Learned estimates of DFT results for materials that may not exist (not simulated directly)

crystal; symmetry; system; functional; remark; result
HfSiS/monolayer WSSe (S side down) contact; -; -; ML-r²SCAN+rVV10; -; rigid work of separation 0.29 J/m2
Ga11Se16; C2/m; -; ML-PBEsol; -; G 15.2 GPa
monolayer MoS2 on WSi2(110); -; -; ML-r²SCAN+rVV10 with HSE06 band edges; this method failed a lab check; n-type Schottky barrier 0.50 eV
NdMnO3; Pbcn; (102) facet; ML-RPBE; -; oxygen adsorption energy calculated with the RPBE functional 1.19 eV
YZn2Fe6Cu8Sn6; P-6m2; -; ML-r²SCAN; -; G 47.6 GPa
In3Ti/a-SiO2; -; -; ML-r²SCAN; a learned potential made the glass; unrelaxed work of adhesion 0.12 J/m2
Y2Ge7S3O14; P31m; -; ML-r²SCAN+rVV10; -; electron band mass 0.50 m0
AlAs–InxGa1−xP (x = 0.5) heterointerface, strained to ZnSe (001); -; -; ML-HSE06 + SOC; this method failed a lab check; valence band offset ΔEv (positive if lower in In0.5Ga0.5P) -0.08 eV